Surrogate-model predictions

Compound	Space group	Case	Method	Remark	Result
zinc blende GaP	F-43m	complex of the Cr interstitial and a N atom occupying a P lattice site (Cr_i–N_P)	ML-estimated HSE06 hybrid DFT	shallow levels aren't counted	(+2/+1) double donor level above the valence band 0.14 eV
zinc-blende GaAs	F-43m	interstitial Ga next to interstitial Li	estimated HSE06 hybrid DFT	shallow levels aren't counted	(+2/0) transition level above the valence band 1.19 eV
o-HfO2	Pca2_1	complex of a Sc atom occupying a Hf lattice site and a P atom occupying an O lattice site (Sc_Hf–P_O)	ML-HSE06 hybrid DFT	shallow levels aren't counted	(+4/+2) transition level above the valence band 2.25 eV
wurtzite AlN	P63mc	interstitial Cr next to interstitial H	ML-predicted HSE06 hybrid DFT	shallow levels aren't counted	(+2/+1) double donor level above the valence band 2.02 eV
cubic ZnS	-	complex of a Sc atom occupying a Zn lattice site and a Mn atom occupying a Zn lattice site (Sc_Zn–Mn_Zn)	surrogate HSE06 hybrid DFT	shallow levels aren't counted	(+2/+1) double donor level above the valence band 0.23 eV
zinc-blende SiGe	F-43m	Zn on Ge's site next to interstitial Ge, an ordered alloy	ML-HSE06 hybrid DFT	shallow levels aren't counted	(+1/0) donor level above the valence band 0.03 eV
β-Ga2O3	C2/m	complex of the Cu interstitial and a Si atom occupying an O lattice site (Cu_i–Si_O)	ML-estimated HSE06 hybrid DFT	shallow levels aren't counted	(+1/0) donor level above the valence band 3.03 eV
BN	F-43m	Br on N's site next to Nb on B's site	ML-estimated HSE06 hybrid DFT	shallow levels aren't counted	(+2/+1) double donor level above the valence band 3.42 eV
diamond cubic Si	Fd-3m	complex of the Na interstitial and As on a lattice site (Na_i–As_Si)	ML-predicted HSE06 hybrid DFT	shallow levels aren't counted	(+2/0) transition level above the valence band 0.87 eV
HfSiO4	I4_1/amd	complex of the C interstitial and a Hf vacancy defect (C_i–v_Hf)	ML-predicted HSE06 hybrid DFT	shallow levels aren't counted	(+2/0) transition level above the valence band 1.85 eV
4H-SiC	P63mc	As on Si's site next to interstitial Cr	ML-HSE06 hybrid DFT	shallow levels aren't counted	(+3/+2) triple donor level above the valence band 0.38 eV
C	Fd-3m	complex of N on a lattice site and Ga on a lattice site (N_C–Ga_C)	ML-estimated HSE06 hybrid DFT	shallow levels aren't counted	(−1/−2) double acceptor level above the valence band 5.23 eV
wurtzite ZnO	P6_3mc	complex of the Cr interstitial and a Re atom occupying a Zn lattice site (Cr_i–Re_Zn)	estimated HSE06 hybrid DFT	shallow levels aren't counted	(+3/+2) triple donor level above the valence band 1.31 eV
α-quartz SiO2	P3221	interstitial N next to interstitial Na	estimated HSE06 hybrid DFT	shallow levels aren't counted	(+3/+2) triple donor level above the valence band 0.24 eV
zinc blende InP	F-43m	complex of the Cl interstitial and a Mg atom occupying an In lattice site (Cl_i–Mg_In)	ML-estimated HSE06 hybrid DFT	shallow levels aren't counted	(0/−2) transition level above the valence band 1.24 eV
rutile SnO2	P4_2/mnm	complex of a Sb atom occupying a Sn lattice site and a C atom occupying an O lattice site (Sb_Sn–C_O)	estimated HSE06 hybrid DFT	shallow levels aren't counted	(+7/+5) transition level above the valence band 0.51 eV
wurtzite GaN	P63mc	Sr on Ga's site next to a vacancy of Ga	ML-predicted HSE06 hybrid DFT	shallow levels aren't counted	(−2/−3) triple acceptor level above the valence band 2.34 eV
β-Si3N4	-	complex of a Sr atom occupying a Si lattice site and a C atom occupying a Si lattice site (Sr_Si–C_Si)	ML-predicted HSE06 hybrid DFT	shallow levels aren't counted	(+1/0) donor level above the valence band 0.74 eV
α-Al2O3	R-3c	complex of the F interstitial and a Be atom occupying an Al lattice site (F_i–Be_Al)	ML-predicted HSE06 hybrid DFT	shallow levels aren't counted	(0/−1) acceptor level above the valence band 1.93 eV
bixbyite In2O3	Ia-3	Lu on In's site next to interstitial F	estimated HSE06 hybrid DFT	shallow levels aren't counted	(0/−1) acceptor level above the valence band 1 eV
InGaZnO4	P2/m	complex of the Be interstitial and antisite In on the Zn sublattice (Be_i–In_Zn), ordered alloy	ML-predicted HSE06 hybrid DFT	shallow levels aren't counted	(+3/+1) transition level above the valence band 2.73 eV
cubic BAs	F-43m	Cu-on-B substitution adjacent to a N-on-As substitution	ML-estimated HSE06 hybrid DFT	shallow levels aren't counted	(0/−1) acceptor level above the valence band 0.4 eV
MgO	Fm-3m	complex of a Zn atom occupying a Mg lattice site and a C atom occupying an O lattice site (Zn_Mg–C_O)	estimated HSE06 hybrid DFT	shallow levels aren't counted	(+2/0) transition level above the valence band 2.42 eV
ordered Hf0.5Zr0.5O2	Pc	complex of an O vacancy defect and a Te atom occupying an O lattice site (v_O–Te_O), ordered alloy	ML-HSE06 hybrid DFT	shallow levels aren't counted	(+8/+6) transition level above the valence band 0.63 eV
rhombohedral LaAlO3	-	complex of an O vacancy defect and a Mo atom occupying an Al lattice site (v_O–Mo_Al)	estimated HSE06 hybrid DFT	shallow levels aren't counted	(+3/+2) triple donor level above the valence band 2.96 eV
hexagonal GeO2	-	complex of the K interstitial and a Mo atom occupying a Ge lattice site (K_i–Mo_Ge)	ML-HSE06 hybrid DFT	shallow levels aren't counted	(+1/−1) transition level above the valence band 4.71 eV
cubic Y2O3	Ia-3	complex of a Sr atom occupying an Y lattice site and a Cd atom occupying an Y lattice site (Sr_Y–Cd_Y)	ML-HSE06 hybrid DFT	shallow levels aren't counted	(+1/0) donor level above the valence band 0.54 eV
monoclinic ZrO2	P21/c	S on O's site next to interstitial N	ML-HSE06 hybrid DFT	shallow levels aren't counted	(+1/−1) transition level above the valence band 2.85 eV
cubic Sc2O3	Ia-3	P on Sc's site next to W on Sc's site	ML-HSE06 hybrid DFT	shallow levels aren't counted	(−2/−3) triple acceptor level above the valence band 5.15 eV
zinc blende ZnSe	-	complex of the Na interstitial and a Mo atom occupying a Zn lattice site (Na_i–Mo_Zn)	ML-predicted HSE06 hybrid DFT	shallow levels aren't counted	(0/−1) acceptor level above the valence band 2.41 eV